Estimated by a model fitted to DFT

Calculations on the HfB2(0001)/Al(111) interface with ML-estimated r2SCAN+rVV10 yield a work of separation of 3.59 J/m2.

Calculations on C2/m Ni3Sn4(001) on Fm-3m YP(100) with ML-estimated r2SCAN+rVV10 yield a work of separation of 1.24 J/m2.

Calculations on Fm-3m Co2MnGa(100) on Pmc21 InGaN2(100) [wurtzite (11-20)] with ML-estimated r2SCAN+rVV10 (remark: this method failed a lab check: work of separation) yield a work of separation of 3.08 J/m2.

With ML-estimated r2SCAN+rVV10, we obtain for the NdZn(100)/Ta2C(01-11) interface a work of separation of 2.88 J/m2.

With ML-estimated r2SCAN+rVV10, we obtain for the α-W(110)/NdMg2(110) interface a work of separation of 3.08 J/m2.

Calculations on the ScNi2(110)/KInTe2(110) interface with ML-estimated r2SCAN+rVV10 (remark: this method failed a lab check: work of separation) yield a work of separation of 2.08 J/m2.

Calculations on P63/mmc Tc(10-11) on I4/mmm WSi2(101) with ML-estimated r2SCAN+rVV10 yield a work of separation of 4.77 J/m2.

Calculations on the TaIr3(100)/HoTl(110) interface with ML-estimated r2SCAN+rVV10 yield a work of separation of 4.09 J/m2.

With ML-estimated r2SCAN+rVV10, we obtain for Pbam Y4C5(010) on Pm-3m VIr3(100) a work of separation of 4.34 J/m2.

With ML-estimated r2SCAN+rVV10, we obtain for the Ta(110)/Bi2Ru2O7(111) interface a work of separation of 4.93 J/m2.

With ML-estimated r2SCAN+rVV10, we obtain for the ScSb(100)/Ni3Ge(111) interface a work of separation of 2.22 J/m2.

Calculations on R-3c TeO3(0001) on P63mc CdSe(10-10) with ML-estimated r2SCAN+rVV10 yield a work of separation of 1.62 J/m2.